## Rh2NiSb (space group Pmmn)
ML-r2SCAN meta-GGA results
bare plasma frequency ωpl: 3.8 eV